| formula | symmetry | functional | r2SCAN-BTE orientationally averaged lattice thermal conductivity at room temperature in the isotopically pure limit [W/m·K] |
|---|---|---|---|
| MgSb₅AsS₁₀ | P2/m | ML-r²SCAN+rVV10 | 1.4 |